Estimates, from a fitted model

# ML-estimated lattice constant c [angstroms]
ErHBr (R-3m) | 21.00
Tm2Co5C3 (P4/mbm, no. 127) | 5.02
FeAuCl4 (I-4) | 11.59
BaZnB2O5 (I4/mcm, no. 140) | 12.16
Li2.92Fe0.08N (P6/mmm, no. 191) | 5.14
BaAu2Te2 (I4/mmm, no. 139) | 15.03
CdMg2(SeO4)3 (P63/m) | 10.32
CsTmO2 (R-3m, no. 166) | 19.37
BaCr3Pb4F19 (I4cm, no. 108) | 9.77
YH4N2 (I4_1/amd, no. 141) | 9.07
F2MgNi2 (P4/mbm, no. 127) | 4.519
Na3MnClO4 (P4/nmm) | 6.48
Ti3P0.75N0.54 (R-3m, no. 166) | 7.31
Li5NaSn3.9Pb0.1 (R3m, no. 160) | 25.48
CeGeHNi (P4/nmm, no. 129) | 7.18
KZnCrF6 (P4_2/mnm, no. 136) | 7.46
Yb0.2Zn1.04Cu2.03Si0.31Ge0.66Se3.8 (I-4, no. 82) | 10.99
LuOF (P4/nmm, no. 129) | 10.42
TbCuSb (P6_3/mmc, no. 194) | 8.52
CaCs4F12Ni3 (R-3m) | 17.92
YbTlP (P-62m, no. 189) | 7.13
VSb3S6 (P6_322, no. 182) | 12.57
Na2Ba6V2Ir2O17 (P6_3/mmc, no. 194) | 17.09
La5CdP2 (I4/mcm, no. 140) | 10.24